Machine-learning estimates, not calculations

estimated HSE06 predicts that a complex of an As-on-C substitution and a N-on-Si substitution in 4H-SiC has a binding energy for As_{C}[+1] + N_{Si}[-1] -> (As_{C}-N_{Si})[0] (energy cost of separating the pair) of 2.11 eV.